# Output of a DFT surrogate for materials that may not exist (not simulated directly)

Crystal, Space group, Case, Method, Remark, Result
Ti3Au3Al2 intermetallic, "R3m, rhombohedral", (0001) slab, ML-r2SCAN, -, surface energy per unit area 1.4 J m-2
Mg7Co5Al4 intermetallic, "P-43m, cubic", (100) slab, ML-r2SCAN, -, surface energy per unit area 1.2 J m-2
LaMg3GaGe3Pt14, Pm, -, ML-r2SCAN, -, plasma frequency 3.1 eV
protactinium cobalt carbide (Pa2CoC2), "I4/mmm, tetragonal", (100) slab, ML-r2SCAN, -, surface energy per unit area 1.7 J m-2
V2GeSi3, "C222_1, orthorhombic", "Si vacancy (Vac_Si) diffusion, path: the easiest", ML-r2SCAN on a learned potential's paths, -, activation energy for migration 0.5 eV
NaZnP, P4/nmm, Co on Zn's site, ML-HSE06, further charges may be stable, (+1/0) level relative to the valence band maximum 0.0 eV
Ca2SeS, R-3m, (10-17) surface, ML-r2SCAN+rVV10, -, ionization potential 5.1 eV
amorphous Si57Mg35Ge8 oxide, -, -, ML-r2SCAN+rVV10, a learned potential made the glass, energy of formation ΔE_f -2.9 eV per atom
"ZnO–GeO2–WO3–In2O3 glass (72.4 mol% ZnO, 14.3 mol% GeO2, 11.2 mol% WO3, 2 mol% In2O3)", -, -, ML-r2SCAN with HSE06's shift, a learned potential made the glass; this method failed a lab check, estimated Tauc optical gap 3.3 eV
C30Cu24CoN8O10, "P2_1, monoclinic", -, ML-r2SCAN+rVV10, -, hole effective mass 4 mₑ
Ga29As57S14 glass (at.%), -, -, ML-r2SCAN+rVV10, a learned potential made the glass, mass density 4.7 g/cm^3
hafnium titanium carbide (HfTi3C4), "Fm-3m, cubic", (111) slab, ML-r2SCAN, -, workfunction 3.2 eV
MnThSe3, Cmcm, "N on Se's site, in the growth that favours it most", ML-r2SCAN+rVV10 with HSE06 band edges, further charges may be stable, formation energy ΔE_f with the Fermi level at the center of the bandgap 1.6 eV
potassium lanthanum neptunium selenide (K3La2NpSe6), "C2, monoclinic", -, ML-HSE06, -, estimated band-gap energy 2.3 eV
SrSiP2, P212121, -, ML-HSE06, -, clamped-ion dielectric permittivity ε(∞) 7.9
Pd8SiTe2, "C2/m, monoclinic", -, ML-r2SCAN, -, estimated band-gap energy 0.0 eV
amorphous Sb76La24 oxide, -, -, ML-r2SCAN, a learned potential made the glass, estimated bandgap with tail states 2.8 eV
lanthanum rhodium iridium phosphide (La2Rh3IrP4), "P-4m2, tetragonal", (112) slab, ML-PBEsol, -, surface energy per unit area 1.2 J m-2
La3Sc5Si5Te10, P21/m, -, ML-r2SCAN+rVV10, -, modulus of elasticity in shear 30 GPa
Sr3PbS4, Pmmm, -, ML-HSE06, -, estimated band-gap energy 2.8 eV
potassium zinc orthophosphate, "Pna2_1, orthorhombic", -, ML-HSE06, -, clamped-ion dielectric permittivity ε(∞) 2.4
Zn4Al intermetallic, "C2/m, monoclinic", (001) slab, ML-r2SCAN, -, surface energy per unit area 0.6 J m-2
Ge4TeS3, "R3m, rhombohedral", "Te vacancy (VTe), at the defect's most favorable μ limit", ML-r2SCAN+rVV10 with HSE06 band edges, further charges may be stable, formation energy ΔE_f with the Fermi level at the center of the bandgap 1.0 eV
"Al2O3–Ta2O5–SiO2 glass (45.5 mol% Al2O3, 33 mol% Ta2O5, 21.4 mol% SiO2)", -, -, ML-r2SCAN+rVV10, a learned potential made the glass, elastic modulus (E) 107 GPa
Sr3Li2Se2O11, "Pmc2_1, orthorhombic", -, ML-r2SCAN, -, mean κ_lat at room temperature with no phonon–isotope scattering (r2SCAN phonon BTE) 1.0 W/(m K)
lithium zirconium tin sulfide (Li2ZrSnS4), "P2/c, monoclinic", "(010) slab, from the bulk band edges", ML-HSE06, -, ionization potential 4.8 eV
Ra2Gd4Ga4O13, Pm, -, ML-r2SCAN, -, formation energy from the elements -2.9 eV per atom
yttrium bismuth antimonide (Y3BiSb2), "P-3m1, trigonal", (10-13) slab, ML-RPBE, -, RPBE ΔE_ads(*O) -0.8 eV
3C-SiC(110)–TiS interface, -, -, ML-r2SCAN with HSE06 band edges, this method failed a lab check, barrier height Φ_Bn 0.3 eV
Nb3Sb gate electrode on SiO2, -, -, ML-r2SCAN, a learned potential made the glass, work of separation W_sep without relaxation 0.5 J m-2
Sr8TaSi2O14, "C2, monoclinic", -, ML-r2SCAN, -, hole effective mass 7 mₑ
Zn0.5625Cd0.4375S0.4375Se0.5625/In0.625Al0.375P on In0.4375Ga0.5625P(001), -, -, ML-HSE06 with spin–orbit coupling, this method failed a lab check, electron barrier from Zn0.5625Cd0.4375S0.4375Se0.5625 into In0.625Al0.375P 0.6 eV